Estimates from a network trained on simulations for real and hypothetical materials (not calculations).

* C<sub>2</sub>H<sub>9</sub>CuNO<sub>7</sub>P<sub>2</sub> in No. 2: ML-r²SCAN+U+rVV10 density 2.41 g/cm³